Estimates, from a fitted model

Columns: ML-estimated band gap [eV]; ML-estimated room-temperature thermal conductivity [W/(cm K)]; ML-estimated highest Γ-point phonon frequency [THz]; ML-estimated enthalpy of formation [eV/atom]
SrGe2P2: 1.17 0.0368 10.4 -0.57
LiCaP: 2.27 0.051 11.9 -1.19
KYSnS4: 2.52 0.0150 11.1 -1.45
Tl2H4NF5: 4.59 0.0051 69.5 -1.38
Rb3Ga2Sb3Se9: 1.74 0.0067 8.13 -0.77
TiPt0.3Sn6.7O16 (Immm, #71): 3.57 0.170 24.2 -2.06
Cd3Hg2O4Se0.97Te0.03: 1.45 0.0142 16.4 -0.90
SnSSe0.8Te0.2: 1.34 0.0208 9.65 -0.44